amorphous Ge45Si18S23Te14 by ML-r²SCAN with HSE06's shift (remark: a learned potential made the glass; this method failed a lab check) => estimated Tauc optical gap 0.73 eV
amorphous Co85Bi15 oxide by ML-r²SCAN with HSE06's shift (remark: a learned potential made the glass; this method failed a lab check) => estimated Tauc optical gap 3.56 eV
non-crystalline Ta$_{0.6}$Nb$_{0.28}$La$_{0.12}$O$_{2.38}$ by ML-r²SCAN with HSE06's shift (remark: a learned potential made the glass; this method failed a lab check) => estimated Tauc optical gap 4.45 eV
non-crystalline Zr$_{0.39}$Sc$_{0.29}$Ca$_{0.25}$B$_{0.07}$O$_{1.57}$ by ML-r²SCAN with HSE06's shift (remark: a learned potential made the glass; this method failed a lab check) => estimated Tauc optical gap 5.31 eV